Estimates for ideal, clean interfaces

ML-predicted r2SCAN+rVV10 gives the Ta(110)/SnO(001) interface (remark: this method failed a lab check: a work of adhesion's change between two substrates) a separation work of 1.6 J/m^2.
ML-predicted r2SCAN+rVV10 predicts that NiAs-type RhTe(10-11)/hexagonal YSi2(10-10) has an ideal work of separation (W_sep) of 2.4 J/m^2.
ML-predicted r2SCAN+rVV10 predicts that cubic YPt3(110)/B1 NaI(100) (remark: this method failed a lab check: work of separation) has an ideal work of separation (W_sep) of 0.9 J/m^2.
ML-predicted r2SCAN+rVV10 gives Pnma Co2Si(001) on Pn-3m Ag2O(100) (remark: this method failed a lab check: work of separation) an ideal work of separation (W_sep) of 3.2 J/m^2.